Machine-learning estimates, not calculations

cubic HoTl(110) grown on B2 VTc(110) / ML-estimated r²SCAN+rVV10 / work of separation 3.26 J/m²
α-Ta(111) grown on cubic Na2S(111) / ML-estimated r²SCAN+rVV10 (remark: this method failed a lab check: work of separation) / work of separation 1.73 J/m²
fcc Au(110) grown on bcc Li(100) / ML-estimated r²SCAN+rVV10 / work of separation 2.9 J/m²
Ag(001) in contact with ZrO2(110) (polar orthorhombic hafnia structure) / ML-estimated r²SCAN+rVV10 (remark: this method failed a lab check: a work of adhesion's change between two substrates) / work of separation 0.92 J/m²
fcc Pd(110) grown on wurtzite CuI(10-10) / ML-estimated r²SCAN+rVV10 (remark: this method failed a lab check: work of separation) / work of separation 1.82 J/m²
tetragonal TiSb2(101) grown on tetragonal PdS(110) / ML-estimated r²SCAN+rVV10 (remark: this method failed a lab check: work of separation) / work of separation 1.55 J/m²
cubic NiAl(110) grown on rhombohedral BaTiO3(11-20) / ML-estimated r²SCAN+rVV10 (remark: this method failed a lab check: work of separation) / work of separation 1.29 J/m²
Fm-3m Rb2Se(110) on Pnma LaFeO3(100) / ML-estimated r²SCAN+rVV10 / work of separation 0.7 J/m²